However they are worded, all statements below give machine-learned estimates of the named method's results, not calculations or measurements. Some random noise has been added.

Within the ML-predicted HSE06 approximation, the binding energy (positive if they attract) (between neutral defects) for the S vacancy neighboring a Ru interstitial in 2H-WS2 takes the value 2.07 eV.
Property: association energy (positive means attraction) for neutral defects; system: a hydrogen–silver defect pair (H_i–Ag_i) in aluminum arsenide (AlAs); ML-predicted HSE06 value: 1.1 eV.
The value we adopt for the ML-predicted HSE06 binding energy (positive if they attract) (between neutral defects) of Ca on La's site next to interstitial S in rhombohedral LaAlO3 (R-3c) is 1.0 eV.
The predicted pair binding energy for neutral defects (positive means attraction) for the (N_S–Cu_i) defect complex in zinc-blende ZnS, using ML-predicted HSE06, is 3.7 eV.
Note on a defect pair of a sodium dopant on an aluminum site and a manganese dopant on a lanthanum site in rhombohedral perovskite lanthanum aluminum oxide: complex binding energy (positive = bound) for neutral pair from neutral constituents with ML-predicted HSE06 is 0.6 eV.
The entry for the W_{i}-Al_{i} associate in rutile (titanium dioxide) records the ML-predicted HSE06 binding energy Eb for neutral pair from neutral constituents (energy cost of separating the pair) as about -0.5 eV.
The short answer is that the ML-predicted HSE06 Eb (energy cost of separating the pair) for neutral pair from neutral constituents for a pair made of a fluorine dopant on an oxygen site and an interstitial manganese atom in cuprite (Cu2O) is 2.0 eV.
Applied to the Zn–Pd complex (Zn(Al)–Pd(i)) in AlAs, ML-predicted HSE06 gives the binding energy (positive if they attract) (between neutral defects) as 1.46 eV.
If you need the binding energy (positive if they attract) (between neutral defects) for P on C's site next to interstitial Zn in 4H-SiC (P63mc), ML-predicted HSE06 gives 1.0 eV.
Using ML-predicted HSE06, we find that the binding energy E_b (isolated defects minus complex) for neutral defects for a defect pair of an interstitial scandium atom and a lithium-on-tungsten substitution (Sc_{i}–Li_{W}) in 2H-tungsten diselenide (P63/mmc, hexagonal) is 4.4 eV.
What does ML-predicted HSE06 give for the E_bind for neutral pair from neutral constituents (> 0 is attractive) of Mg on W's site next to P on W's site in 2H-WSe2 (P63/mmc)? 1.1 eV.
Density functional theory with ML-predicted HSE06 puts the complex binding energy (energy released on pairing) for neutral pair from neutral constituents for a Hf interstitial next to a P-on-Te substitution in cubic cadmium telluride at 2.52 eV.
ML-predicted HSE06 binding energy (positive if they attract) (between neutral defects) for N on O's site next to interstitial Fe in anatase TiO2 (I41/amd): 2.46 eV.
The predicted E_bind (positive if bound) for neutral pair from neutral constituents for the Ta_Hf–Ga_Hf center in ordered Hf0.5Zr0.5O2 (#7, compositionally ordered alloy), using ML-predicted HSE06, is 4.3 eV.
For the association energy for neutral pair from neutral constituents (> 0 is attractive) of a complex of the titanium vacancy and a copper atom occupying a titanium lattice site (V_{Ti}–Cu_{Ti}) in antiferrodistortive TiSrO3, ML-predicted HSE06 yields -0.8 eV.
With exchange and correlation described by ML-predicted HSE06, the binding energy (positive if they attract) (between neutral defects) for Bi on O's site next to interstitial Al in InGaZnO4 (P2/m, an ordered alloy) is about 0.6 eV.
The predicted binding energy (positive if they attract) (between neutral defects) for interstitial Fe next to interstitial vanadium in rhombohedral LaAlO3 (R-3c), using ML-predicted HSE06, is about 1.1 eV.
